{"formula": "1L-SnSe supported on Au(100)", "xc": "ML-r2SCAN+rVV10", "unrelaxed W_sep [J m⁻²]": 1.02}